| Compound | Symmetry | System | Functional | Remark | Result |
|---|---|---|---|---|---|
| tungsten diselenide monolayer/cobalt disilicide (110) | - | - | ML-r2SCAN+rVV10 | - | unrelaxed interfacial cleavage energy 0.51 J/m² |
| orthorhombic Dy₂ZnS₄ | Pnma | (210) face, from the bulk band edges | ML-r2SCAN+rVV10 | 4f levels left out | ionization energy 6.36 eV |
| rhombohedral Sn₂TeBr₂ | R3̄m | - | ML-DFT (r2SCAN) | - | formation energy per atom -0.58 eV atom⁻¹ |
| cadmium(0001)–yttrium phosphate (100) interface | - | - | ML-r2SCAN+rVV10 | this method failed a lab check | work of interfacial separation per unit area 0.49 J/m² |